Machine-learning estimates, not calculations

Within ML-HSE06, a complex of Nb in place of one Si atom and Zr replacing a Si atom in α-quartz SiO2 in P3221 (remark: shallow levels aren't counted) is found to have a transition level for +1/0 relative to the VBM of 4.46 eV.

Within ML-HSE06, a Ge vacancy beside a Bi atom occupying a Ge site in germanium (remark: shallow levels aren't counted) is found to have a transition level above valence band (0/-1) of 0.18 eV.

The P_Si substitutional defect next to Ge substituting for Si in β-Si3N4 was studied in estimated HSE06 (remark: shallow levels aren't counted), where its ε(-3/-5) above the valence band maximum equals 5.65 eV.

Within surrogate HSE06, the F_N-Re_Ga pair in wurtzite GaN (remark: shallow levels aren't counted) is found to have a transition level above valence band (+2/+1) of 1.92 eV.

Substitutional Ti on the Al sublattice beside substitutional As on the N sublattice in wurtzite AlN was studied in ML-estimated HSE06 (remark: shallow levels aren't counted), where its 0/-1 thermodynamic level (from VBM) equals 4.76 eV.

Within ML-estimated HSE06, the In_Hf substitutional defect and an interstitial C atom on neighbouring sites in m-HfO2 (remark: shallow levels aren't counted) is found to have a location of ε(-1/-3) above the valence band edge of 3.89 eV.

Within ML-estimated HSE06, a C atom at an interstitial site beside Zn replacing an Y atom in bixbyite Y2O3 (remark: shallow levels aren't counted) is found to have a E(+3/+1) − E_VBM of 2.64 eV.

The Zn_Si substitutional defect adjacent to a single Mn interstitial in diamond cubic Si in Fd-3m was studied in surrogate HSE06 (remark: shallow levels aren't counted), where its position of the +1/0 level above the VBM equals 0.43 eV.

The B vacancy beside substitutional Sr on the B sublattice in bulk hexagonal BN was studied in estimated HSE06 (remark: shallow levels aren't counted), where its +1/0 ionization level above the VBM equals 1.38 eV.